Estimates for ideal, clean interfaces

cubic ScPt3 (100) on a hexagonal NiSb (10-11) substrate; estimated r2SCAN+rVV10; W_sep 3.34 J/m^2
orthorhombic NiSi (001) on a L12 NbRh3 (100) substrate; estimated r2SCAN+rVV10; W_sep 4.48 J/m^2
MoSi-terminated A15-structured Mo3Si (001)/Fe (110) interface; estimated r2SCAN+rVV10 (remark: this method has passed no lab check, and failed one on pairs that react); W_sep 4.52 J/m^2
cubic Pd13Te3 (111) on a hexagonal Ti2AlC (0001) substrate; estimated r2SCAN+rVV10; W_sep 4.3 J/m^2
rhombohedral NdAlO3 (10-14) on a cubic Cu3NbS4 (110) substrate; estimated r2SCAN+rVV10; W_sep 1.17 J/m^2
P-31c Ti3O(0001) on Ccce AuSn4(001); estimated r2SCAN+rVV10; W_sep 2.81 J/m^2
cubic Ar (100) on a cubic RbGeI3 (100) substrate; estimated r2SCAN+rVV10; W_sep 0.11 J/m^2
I-42d MgGeAs2(001) on F-43m AlAs(110); estimated r2SCAN+rVV10; W_sep 1.37 J/m^2
orthorhombic AlTaO4 (010) on an orthorhombic TlAgTe (001) substrate; estimated r2SCAN+rVV10; W_sep 0.67 J/m^2
orthorhombic perovskite-structured LaGaO3 (120)/CuPd (110) interface; estimated r2SCAN+rVV10 (remark: this method failed a lab check: a work of adhesion's change between two substrates); W_sep 1.37 J/m^2
β-Mo2N (100) on an α-SrUO4 (01-12) substrate; estimated r2SCAN+rVV10 (remark: this method failed a lab check: work of separation); W_sep 1.89 J/m^2
tetragonal Zr2Si (001) on a β-Mn-type Mo3Al2C (100) substrate; estimated r2SCAN+rVV10; W_sep 4.78 J/m^2
orthorhombic PdSi (011) on a hexagonal K3As (10-10) substrate; estimated r2SCAN+rVV10 (remark: this method failed a lab check: work of separation); W_sep 1.15 J/m^2
cubic NbN (100) on a tetragonal Hf2Si (001) substrate; estimated r2SCAN+rVV10; W_sep 3.07 J/m^2
cubic YPd3 (100) on a hexagonal Hf3Al3C5 (0001) substrate; estimated r2SCAN+rVV10; W_sep 4.16 J/m^2
cubic ScSb (100) on a hexagonal Co (0001) substrate; estimated r2SCAN+rVV10; W_sep 2.43 J/m^2
cubic Fe3O4 (100) on a cubic C (100) substrate; estimated r2SCAN+rVV10 (remark: this method failed a lab check: work of separation); W_sep 4.41 J/m^2
β-Ba2TiO4 (001) on a tetragonal Rb2CaH4 (001) substrate; estimated r2SCAN+rVV10; W_sep 0.4 J/m^2
monoclinic ZrTe3 (001) on a rock-salt ThP (100) substrate; estimated r2SCAN+rVV10; W_sep 1 J/m^2
tetragonal NbP (001) on a monoclinic B4C (010) substrate; estimated r2SCAN+rVV10 (remark: this method failed a lab check: work of separation); W_sep 4.48 J/m^2
cubic Ir (111) on a cubic GaAs (110) substrate; estimated r2SCAN+rVV10 (remark: this method failed a lab check: work of separation); W_sep 2.48 J/m^2
tetragonal CoPt (001) on a cubic AgCl (100) substrate; estimated r2SCAN+rVV10 (remark: this method failed a lab check: work of separation); W_sep 1.34 J/m^2
cubic TiIr3 (111) on a monoclinic Nb2O5 (100) substrate; estimated r2SCAN+rVV10 (remark: this method failed a lab check: work of separation); W_sep 2.11 J/m^2
ε-Cu15Si4 (100) on a cubic ZrN (100) substrate; estimated r2SCAN+rVV10; W_sep 2.22 J/m^2